Formula	Space group	Case	Theory	Remark	(1+/0) donor level above the valence band [eV]
Ge2MnSe4	No. 40	Cl substituting for Se	ML-r2SCAN with HSE06 band edges	further charges may be stable	1.06
CuZnPdO4	Imma	N on O's site	ML-r2SCAN with HSE06 band edges	further charges may be stable	0.39